A fitted model's guesses for possibly hypothetical materials (not simulated directly).

an ML model of a dielectric-dependent hybrid + SOC run on La0.5Y0.5Al0.25Ga0.75O3/KTa0.75Nb0.25O3 heterojunction, coherently strained to (001)-oriented SrHfO3 (remark: this method failed a lab check) finished: valence band lineup (La0.5Y0.5Al0.25Ga0.75O3 measured from KTa0.75Nb0.25O3) = -0.16 eV
ML-HSE06 hybrid DFT run on RbBe2Al7V2O18(0001) slab in No. 166, from the bulk band edges finished: ionization potential (IP) = 6.21 eV
ML-r2SCAN meta-GGA run on RbCeGe2SeO in No. 123 finished: bulk modulus K = 40.0 GPa
ML-r2SCAN meta-GGA run on Dy2MoO6(010) slab in No. 15, from the bulk band edges (remark: 4f levels left out) finished: ionization potential (IP) = 7.17 eV